* HfSnO4 [P21212]: ML-r²SCAN distance to the next conduction band 1.13 eV
* triclinic Li2Zn3Sn6Hg3P14 [P-1]: ML-r²SCAN+rVV10 distance to the next conduction band 0.21 eV
* Tl6Si2O7 [P-3]: ML-r²SCAN distance to the next conduction band 0.53 eV
* tetragonal AgPbSF [P4/nmm]: ML-r²SCAN distance to the next conduction band 0.61 eV